Estimated by a model fitted to DFT

- 2H-MoS2 in P63/mmc, complex of O substituting for S and a Cu_i interstitial: ML-estimated HSE06 binding energy (positive if they attract) (O_S(0) + Cu_i(-1) → O_S–Cu_i(-1)) 0.25 eV
- Hf0.5Zr0.5O2 in hafnia's polar orthorhombic form, with Hf and Zr in alternate (001) planes, Be on the Zr sublattice adjacent to the V_Zr defect: ML-estimated HSE06 charge-conserving binding energy for Be_Zr(-2) + v_Zr(-2) → Be_Zr–v_Zr(-4) 0.55 eV
- zinc-blende InP, Cu_In substitutional defect in the first coordination shell of a single Y atom replacing In: ML-estimated HSE06 association energy for Cu_In(-1) + Y_In(0) → Cu_In–Y_In(-1) 0.1 eV
- wurtzite GaN, In on the Ga site next to a missing Ga atom: estimated HSE06 (remark: shallow levels aren't counted) +1/0 level relative to the VBM 0.69 eV
- bixbyite Y2O3, As on O moving with a neighbouring V_O in the +1 charge state: surrogate HSE06 migration barrier 2.2 eV
- SrTiO3, Se substituting O and migrating via a O vacancy [+2], tetragonal: ML-predicted HSE06 rate-limiting migration barrier 1.14 eV
- monoclinic HfO2, Lu_Hf-Sn_Hf pair: ML-HSE06 energy released by the reaction Lu_Hf(0) + Sn_Hf(0) → Lu_Hf–Sn_Hf(0) 0.15 eV
- C in Fd-3m, complex of the Ga_C substitutional defect and B occupying one C site at nearest-neighbour separation: ML-predicted HSE06 E_B (neutral) 2.39 eV
- zinc-blende ZnS in F-43m, In on Zn's site next to In on Zn's site: ML-predicted HSE06 (remark: shallow levels aren't counted) (+1/0) level measured from the valence band maximum 3 eV
- low quartz (SiO2), As on the O site next to Hf replacing a Si atom: estimated HSE06 (remark: shallow levels aren't counted) ε(+2/+1) above the valence band maximum 1.59 eV
- monoclinic ZrO2 in P21/c, first-neighbour pair formed by the Mo_Zr substitutional defect and interstitial H: surrogate HSE06 binding energy with the Fermi level at mid-gap -0.19 eV
- 4H-SiC, Cl_C-O_Si pair: estimated HSE06 binding energy of the pair in charge state +3 2.7 eV
- wurtzite AlN, nearest-neighbor pair of a Mn interstitial and an extra, interstitial Co atom: surrogate HSE06 pair binding energy at total charge +2 0.03 eV
- β-Ga2O3, Re on Ga's site next to S on O's site: ML-predicted HSE06 (remark: shallow levels aren't counted) +3/+2 level relative to the VBM 1.43 eV
- ZrSiO4 in I41/amd, complex of a single Na interstitial and Hf at a site normally held by Zr at nearest-neighbour separation: ML-estimated HSE06 (remark: shallow levels aren't counted) position of the 0/-1 level above the VBM 5.97 eV
- AlAs, O atom at an interstitial site, q = 0, zinc-blende: estimated HSE06 energy barrier for diffusion (excluding formation) 2.28 eV
- Si3N4 in P63/m, Zn atom at an interstitial site carrying total charge 0, β-phase: ML-predicted HSE06 activation energy for migration 0.1 eV
- alpha-BeO, nearest-neighbor pair of a Be vacancy and a Si_Be substitution: surrogate HSE06 (remark: shallow levels aren't counted) position of the -2/-4 level above the VBM 9.25 eV
- zinc-blende CdTe, Be on Cd's site next to C on Te's site: ML-HSE06 binding energy (positive if they attract) (between neutral defects) -0.08 eV
- rutile (TiO2), complex of Hf at a site normally held by Ti and the C-on-O substitution at nearest-neighbour separation: ML-estimated HSE06 (remark: shallow levels aren't counted) location of ε(+6/+4) above the valence band edge 2.14 eV
- zinc-blende GaAs, interstitial N atom with a single K atom replacing Ga as its nearest neighbour: ML-predicted HSE06 binding energy (positive if they attract) (K_Ga(0) + N_i(0) → K_Ga–N_i(0)) 0.88 eV
- SiGe, ordered as zinc blende (the real alloy is random), substitutional Be on the Si sublattice next to a Ga_Si substitution: ML-estimated HSE06 binding energy (positive if they attract) (Fermi level at mid-gap) -0.62 eV
- Al2O3, Cl on the O site paired with a O vacancy with charge -1, corundum: ML-estimated r2SCAN migration energy 5.32 eV
- SnO2 in P42/mnm, interstitial S diffusion, rutile, charge 0: surrogate HSE06 kinetic barrier to long-range diffusion 0.72 eV